CdTe (space group F-43m), Se-on-Te substitution, in the growth that favours it most by ML-r2SCAN+rVV10 with HSE06 band edges (remark: further charges may be stable) => formation energy with the Fermi level at midgap 0.1 eV
Ti2Pt2SnSi (space group Pm), P on Si's site, in the growth that favours it most by ML-r2SCAN with HSE06 band edges (remark: further charges may be stable) => formation energy with the Fermi level at midgap 0.5 eV
BeSnAs2 (space group I-42d), As vacancy, in the growth that favours it most by ML-r2SCAN with HSE06 band edges (remark: further charges may be stable) => formation energy with the Fermi level at midgap 1.6 eV
Mg6TiO8 (space group Fm-3m), Zn-on-Ti substitution, in the growth that favours it most by ML-r2SCAN with HSE06 band edges (remark: further charges may be stable) => formation energy with the Fermi level at midgap 1.3 eV
ScAl13N14 (space group P3), H-on-Sc substitution by an ML model of the study of a defect (r2SCAN, against HSE06's band edges) (remark: further charges may be stable) => defect formation enthalpy at mid-gap EF under the growth conditions most favourable to the defect 2.4 eV
BaAl4S7 (space group Pmn21), Al antisite on the Ba site, in the growth that favours it most by ML-r2SCAN with HSE06 band edges (remark: further charges may be stable) => formation energy with the Fermi level at midgap 1.6 eV
Ba2TiO4 (space group P21/c), C interstitial by an ML model of the study of a defect (r2SCAN, against HSE06's band edges) (remark: further charges may be stable) => defect formation enthalpy at mid-gap EF under the growth conditions most favourable to the defect 3.5 eV
CsAgCdAl2S5 (space group C222), Pd-on-Ag substitution by an ML model of the study of a defect (r2SCAN+rVV10, against HSE06's band edges) (remark: further charges may be stable) => defect formation enthalpy at mid-gap EF under the growth conditions most favourable to the defect 0.9 eV
ordered Mg0.2Zn0.8Te (space group I-4m2), Mg antisite on the Zn site, in the growth that favours it most by ML-r2SCAN+rVV10 with HSE06 band edges (remark: further charges may be stable) => formation energy with the Fermi level at midgap 0.0 eV
MgBeSn2As4 (space group I-4), Sn vacancy, in the growth that favours it most by ML-r2SCAN with HSE06 band edges (remark: further charges may be stable) => formation energy with the Fermi level at midgap 1.7 eV
ordered Ga0.2Al0.8Sb (space group Imm2), Zn-on-Ga substitution by an ML model of the study of a defect (r2SCAN, against HSE06's band edges) (remark: further charges may be stable) => defect formation enthalpy at mid-gap EF under the growth conditions most favourable to the defect -0.2 eV
Ca2RhTaO6 (space group I4/m), F-on-O substitution, in the growth that favours it most by ML-r2SCAN with HSE06 band edges (remark: further charges may be stable) => formation energy with the Fermi level at midgap 1.4 eV
Hf2ON2 (space group C2/m), P interstitial by an ML model of the study of a defect (r2SCAN, against HSE06's band edges) (remark: further charges may be stable) => defect formation enthalpy at mid-gap EF under the growth conditions most favourable to the defect 3.2 eV
ordered Ga0.75Al0.25Sb (space group I-42m), Al antisite on the Ga site, in the growth that favours it most by ML-r2SCAN+rVV10 with HSE06 band edges (remark: further charges may be stable) => formation energy with the Fermi level at midgap 0.0 eV
ZnHgOS (space group C2), Cl-on-O substitution by an ML model of the study of a defect (r2SCAN+rVV10, against HSE06's band edges) (remark: further charges may be stable) => defect formation enthalpy at mid-gap EF under the growth conditions most favourable to the defect 0.7 eV
KV3O8 (space group Cmcm), Th-on-K substitution, in the growth that favours it most by ML-r2SCAN with HSE06 band edges (remark: further charges may be stable) => formation energy with the Fermi level at midgap -0.4 eV
Cs7SbTe2 (space group P2/m), Te vacancy, in the growth that favours it most by ML-r2SCAN+rVV10 with HSE06 band edges (remark: further charges may be stable) => formation energy with the Fermi level at midgap 0.3 eV
As2Te2O (space group R-3m), H interstitial by an ML model of the study of a defect (r2SCAN+rVV10, against HSE06's band edges) (remark: further charges may be stable) => defect formation enthalpy at mid-gap EF under the growth conditions most favourable to the defect 1.2 eV
PbS (space group Cmcm), Co interstitial by an ML model of the study of a defect (r2SCAN+rVV10, against HSE06's band edges) (remark: further charges may be stable) => defect formation enthalpy at mid-gap EF under the growth conditions most favourable to the defect 1.1 eV
CsPdPS4 (space group I4/mcm), Pd vacancy, in the growth that favours it most by ML-r2SCAN with HSE06 band edges (remark: further charges may be stable) => formation energy with the Fermi level at midgap 1.4 eV
C12H8Br2CoN4 (space group P-1), interstitial P by an ML model of the study of a defect (r2SCAN, against HSE06's band edges) (remark: further charges may be stable) => defect formation enthalpy at mid-gap EF under the growth conditions most favourable to the defect 3.8 eV
SrBi2Ta2O9 (space group Cmc21), Sn-on-Bi substitution by an ML model of the study of a defect (r2SCAN, against HSE06's band edges) (remark: further charges may be stable) => defect formation enthalpy at mid-gap EF under the growth conditions most favourable to the defect 1.1 eV
BaCdTe2 (space group I4/mcm), F-on-Te substitution by an ML model of the study of a defect (r2SCAN+rVV10, against HSE06's band edges, with one trapped carrier's self-interaction removed) (remark: further charges may be stable) => defect formation enthalpy at mid-gap EF under the growth conditions most favourable to the defect 1.5 eV
SrBiPSe (space group R3m), Mg-on-Bi substitution, in the growth that favours it most by ML-r2SCAN+rVV10 with HSE06 band edges (remark: further charges may be stable) => formation energy with the Fermi level at midgap 0.9 eV